According to ML-r²SCAN, V2Co2Be3B4 (space group No. 69) has a bulk modulus of 217 GPa.
At the ML-r2SCAN+rVV10 level, PbO (2L) (remark: this method failed a lab check) shows a work of separation of 0.352 J/m².